| formula | space group | case | method | remark | result |
|---|---|---|---|---|---|
| Ni2TiO4 | Pnma | neutral Ti vacancy, Ti-rich | ML-r2SCAN | - | formation energy 12.1 eV |
| CaMg2O6W | R3 | - | ML-r2SCAN | - | hole mass 6 m_e |
| C9H12O3S (031) | P2_1 | - | ML-r2SCAN+rVV10 | - | ionization potential 5.7 eV |
| LaPS2Se2 | C2 | - | ML-DD-r2SCANH with spin-orbit coupling | - | predicted band gap 2.8 eV |
| Rb5S18Se12Tc10Te5 | R3 | - | ML-r2SCAN+U | - | hole mass 8 m_e |
| Li10Lu10O19 | C2 | Cl substituting for O (ClO) | ML-HSE06 | further charges may be stable | transition level above valence band (+1/0) 2.3 eV |
| CuGeLuS5Sr | P2_1/c | - | ML-r2SCAN | - | bulk modulus 51 GPa |
| crystalline Mo3NbC4/amorphous ZrO2 gate stack, with 4.5 interfacial O atoms per nm² | - | - | ML-r2SCAN | a learned potential made the glass | unrelaxed work of separation 3.1 J/m² |
| Ta6S (10-1)/Bi2O2Se (101) interface | - | - | ML-r2SCAN+rVV10 | this method failed a lab check | work of separation 2.7 J/m² |
| Ti | Im-3m | dilute Cu solute | ML-r2SCAN | - | heat of solution from its element 0.2 eV |
| Dy2Pt3Si5 (010) | Ibam | - | an ML model of the study of adsorption in HSE06+D4 (starting from r2SCAN's structures) | - | adsorption energy of CH3 by HSE06+D4 0.0 eV |
| CoCuGaLa2 | I4_1/amd | - | ML-r2SCAN | - | shear modulus 19 GPa |
| C7Os5W2 (20-1) | C2/m | - | ML-r2SCAN+rVV10 | - | surface energy 3.3 J/m2 |
| BaFeIn4 | Cmcm | - | ML-r2SCAN | - | bulk modulus 45 GPa |
| Nd2PC | C2/m | neutral P vacancy, P-rich | ML-r2SCAN+rVV10 | - | formation energy 3.0 eV |
| VAl3 (vanadium trialuminide) | I4/mmm | Al(i) diffusion, path: the easiest | ML-r2SCAN on a learned potential's paths | - | migration barrier 1.0 eV |